Throughout this document, values are a machine-learned model's estimates of what the named functional would produce, not calculations or measurements. Some random noise has been added.

Here the interstitial-to-cluster binding energy for an extra Pd atom between lattice sites added to the vacancy-centred Te3V cluster in Ge (remark: all defects neutral) is given by ML-estimated HSE06 as 1.54 eV.
ML-estimated r2SCAN minimum segregation energy (interface minus semiconductor interior, at the most favourable site) for a substitutional Te atom at the interface of Si(001) with an overlayer of Zr3In (remark: an idealized interface): -3.23 eV.
For Nb(110) on HfO2(210) (polar orthorhombic hafnia structure) with a sheet density of 7.9e14 F atoms per cm² between them (remark: this method failed a lab check: a work of adhesion's change between two substrates), the work of separation expected from ML-estimated r2SCAN+rVV10 is 1.39 J/m².
For Pt(111) deposited over S at 6.3 atoms per nm² on IrO2(110) (rutile structure) (remark: this method has passed no lab check, and failed one on pairs that react), the work of separation after relaxation expected from ML-estimated r2SCAN+rVV10 is about 1.18 J/m2.
According to ML-estimated HSE06, the incremental binding energy (separate cluster and interstitial minus the combined complex, all neutral) for one S atom in an interstitial position added to a vacant site bordered by four B in substitutional positions in Si (Fd-3m) equals about 5.4 eV.
The interfacial segregation energy obtained with ML-estimated r2SCAN for N occupying one Si site placed at the YC2 (relaxed from COD 1532420)-on-Si(110) interface (remark: an idealized interface) is -2.36 eV.
For the binding energy (energy released when two neutral defects form a neutral pair) of O substituting for As as a nearest neighbour of an interstitial Hf atom in In0.5Ga0.5As, with In and Ga in alternate (001) planes (the real alloy is mostly random), ML-estimated HSE06 yields 1.7 eV.
ML-estimated HSE06 puts the pairing energy (isolated neutral defects minus neutral pair, positive if bound) for Sc at an interstitial site with substitutional Al on the Mo site as its nearest neighbour in MoS2 (P63/mmc) at 1.7 eV.
Checked the ML-estimated r2SCAN interfacial segregation energy for an extra Zr atom between lattice sites sitting between the ZrW2 film and the Si(110) surface (remark: an idealized interface) and got -3.0 eV.
Evaluating the neutral-pair binding energy (positive when the pair is more stable than its separate neutral parts) for the N interstitial and the O_S substitutional defect on neighbouring sites in bulk 2H-WS2 with ML-estimated HSE06 gives -0.13 eV.
Entry for Ge (Fd-3m) containing interstitial Zr attached to a complex of one vacancy and three Te on adjoining lattice sites: ML-estimated HSE06 interstitial binding energy (relative to the existing neutral cluster and a distant neutral interstitial, positive if bound) = about 1.7 eV.
Using ML-estimated HSE06, we find that the defect-defect binding energy for the 1NN complex of a single Nb interstitial with an interstitial O atom in quartz-type GeO2 (remark: all defects neutral) is 5.39 eV.
